Machine-learning estimates for possibly hypothetical materials:

Crystal  Method  Valence band offset E_v(film) − E_v(substrate) [eV]
argon (100) [Fm-3m] on silica (100) [I-42d], coincidence cell 2  ML-r²SCAN+rVV10 with HSE06 band edges  0.2